Surrogate-model predictions

ML-estimated HSE gives lanthanum substituting for carbon neighboring a vacant carbon site in 4H-carborundum (space group #186) a pairing energy (La_C^{0} + Va_C^{1+} → (La_C–Va_C)^{1+}, positive means attraction) of 3.43 eV.
estimated HSE predicts that hafnium substituting for cadmium neighboring strontium substituting for cadmium in zinc-blende cadmium(II) telluride has a pairing energy (Hf_Cd^{2+} + Sr_Cd^{0} → (Hf_Cd–Sr_Cd)^{2+}, positive means attraction) of 0.08 eV.
ML-estimated HSE predicts that Ge on Si's site next to a vacancy of Si in diamond cubic Si (space group Fd-3m) has a pairing energy (Ge_Si^{0} + Va_Si^{1-} → (Ge_Si–Va_Si)^{1-}, positive means attraction) of 0.44 eV.
surrogate HSE predicts that lithium substituting for hafnium neighboring zirconium substituting for hafnium in baddeleyite-type hafnium(IV) oxide has a pairing energy (Li_Hf^{1+} + Zr_Hf^{0} → (Li_Hf–Zr_Hf)^{1+}, positive means attraction) of 0.01 eV.
surrogate HSE predicts that cadmium substituting for boron neighboring chlorine substituting for nitrogen in cubic boron nitride has a pairing energy (Cd_B^{1-} + Cl_N^{2+} → (Cd_B–Cl_N)^{1+}, positive means attraction) of 2.13 eV.
estimated HSE gives sulfur substituting for nitrogen neighboring an interstitial sodium atom in wurtzite aluminium nitride (space group #186) a pairing energy (S_N^{0} + Na_i^{1+} + e⁻ → (S_N–Na_i)^{0}, positive means attraction) of 1.02 eV.
ML-HSE predicts that lutetium substituting for silicon neighboring selenium substituting for oxygen in alpha-quartz silicon(IV) oxide (space group #154) has a pairing energy (Lu_Si^{1+} + Se_O^{2+} → (Lu_Si–Se_O)^{3+}, positive means attraction) of 4.15 eV.
ML-estimated HSE gives Te on Zn's site next to interstitial Mn in ZnTe (space group F-43m) a pairing energy (Te_Zn^{1-} + Mn_i^{0} → (Te_Zn–Mn_i)^{1-}, positive means attraction) of 0.62 eV.
surrogate HSE gives gallium substituting for hafnium neighboring silicon substituting for zirconium in HfZrO4 (hafnium zirconate) (space group #7) (alloy with ordered site occupancy) a pairing energy (Ga_Hf^{1+} + Si_Zr^{1+} → (Ga_Hf–Si_Zr)^{2+}, positive means attraction) of 0.55 eV.
surrogate HSE gives hafnium substituting for aluminum neighboring tungsten substituting for aluminum in sapphire (aluminum(III) oxide) a pairing energy (neutral pair from neutral constituents, positive means attraction) of 1.75 eV.
ML-HSE gives arsenic substituting for beryllium neighboring sulfur substituting for oxygen in wurtzite beryllium monoxide (space group #186) a pairing energy (EF at the CBM, positive means attraction) of 0.72 eV.
estimated HSE predicts that lanthanum substituting for gallium neighboring a vacant oxygen site in β-gallium sesquioxide has a pairing energy (La_Ga^{0} + Va_O^{2+} → (La_Ga–Va_O)^{2+}, positive means attraction) of 0.8 eV.
ML-HSE gives indium substituting for silicon neighboring zirconium substituting for silicon in beta-trisilicon tetranitride a pairing energy (neutral pair from neutral constituents, positive means attraction) of 0.08 eV.
estimated HSE gives gallium substituting for magnesium neighboring zinc substituting for magnesium in rock-salt magnesium monoxide a pairing energy (Ga_Mg^{1+} + Zn_Mg^{1+} → (Ga_Mg–Zn_Mg)^{2+}, positive means attraction) of -0.3 eV.
estimated HSE predicts that Mn on Ga's site next to Mn on Ga's site in wurtzite GaN (space group P63mc) has a pairing energy (EF at the CBM, positive means attraction) of -0.23 eV.
ML-predicted HSE gives niobium substituting for molybdenum neighboring titanium substituting for molybdenum in 2H-moly disulfide a pairing energy (Nb_Mo^{1-} + Ti_Mo^{2-} → (Nb_Mo–Ti_Mo)^{3-}, positive means attraction) of -1.02 eV.